Estimates from a network trained on simulations for materials that may not exist.

[ML-DFT-r2SCAN] ReSc6O12 (space group No. 148): r²SCAN bandgap excluding SOC = 0.64 eV